{"formula": "BaEr2CoO5", "sg": "Immm", "case": "Er–Ba exchange defect, charge: 0", "xc": "ML-r2SCAN+U", "E_f (close antisite pair) [eV]": 3.07}
{"formula": "LaCu4P2", "sg": "R-3m", "case": "La–P exchange defect, charge: 0", "xc": "ML-r2SCAN meta-GGA", "E_f (close antisite pair) [eV]": 5.14}